A fitted model's guesses for materials that may not exist.

Task: estimate the ML-r2SCAN+rVV10 with HSE06 band edges result for the NbBO4 (100) [I41/amd]/hafnium oxide (111) [P21/c] interface.
Answer: valence band offset ΔEv (positive if lower in the substrate) -0.19 eV

Q: What does ML-r2SCAN+rVV10 with HSE06 band edges give for the gadolinium titanate (110) [Fd-3m]/zinc aluminum telluride (100) [I-4] interface (remark: 4f levels left out)?
A: The valence band offset ΔEv (positive if lower in the substrate) is -0.91 eV.

Task: estimate the ML-r2SCAN+rVV10 with HSE06 band edges result for the TaRuSb (110) [F-43m]/CuBSe2 (101) [I-42d] interface.
Answer: valence band offset ΔEv (positive if lower in the substrate) 0.24 eV

Task: estimate the ML-r2SCAN+rVV10 with HSE06 band edges result for the potassium lutetium sulfide (0001) [R-3m]/Cu3VS4 (110) [P-43m] interface.
Answer: valence band offset ΔEv (positive if lower in the substrate) 0.02 eV

Task: estimate the ML-r2SCAN+rVV10 with HSE06 band edges result for the magnesium orthogermanate (110) [Fd-3m]/copper gallium sulfide (110) [I-42d] interface, fit 2.
Answer: valence band offset ΔEv (positive if lower in the substrate) -2.83 eV

Q: What does ML-r2SCAN+rVV10 with HSE06 band edges give for the silver aluminum selenide (101) [I-42d]/barium titanate (11-20) [R3m] interface?
A: The valence band offset ΔEv (positive if lower in the substrate) is 2.43 eV.

Q: What does ML-r2SCAN+rVV10 with HSE06 band edges give for the Na2PtO2 (001) [Immm]/calcium molybdate (101) [I41/a] interface?
A: The valence band offset ΔEv (positive if lower in the substrate) is 3.02 eV.

Q: What does ML-r2SCAN+rVV10 with HSE06 band edges give for the copper niobium selenide (110) [P-43m]/tin monosulfide (100) [Pnma] interface?
A: The valence band offset ΔEv (positive if lower in the substrate) is -0.16 eV.

Q: What does ML-r2SCAN+rVV10 with HSE06 band edges give for the silver indium sulfide (110) [I-42d]/calcium metaantimonate (10-12) [P-31m] interface?
A: The valence band offset ΔEv (positive if lower in the substrate) is 2.80 eV.

Q: What does ML-r2SCAN+rVV10 with HSE06 band edges give for the titanium dioxide (101) [I41/amd]/copper germanium selenide (010) [Cc] interface?
A: The valence band offset ΔEv (positive if lower in the substrate) is -3.03 eV.

Task: estimate the ML-r2SCAN+rVV10 with HSE06 band edges result for the titanium trisulfide (001) [P21/m]/gold(III) oxide (110) [Fdd2] interface.
Answer: valence band offset ΔEv (positive if lower in the substrate) 0.40 eV

Task: estimate the ML-r2SCAN+rVV10 with HSE06 band edges result for the calcium fluoride (110) [Fm-3m]/CZTSe (100) [I-4] interface.
Answer: valence band offset ΔEv (positive if lower in the substrate) -3.45 eV